Machine-learning estimates (not calculations)

crystal; symmetry; system; functional; remark; result
Sn; Fm-3m; dilute In solute; ML-r2SCAN; -; heat of solution with respect to the pure elemental solute 0.2 eV
amorphous Si64N36 at 2.488 g/cm³; -; -; ML-r²SCAN+rVV10; a learned potential made the glass; Young's modulus 158 GPa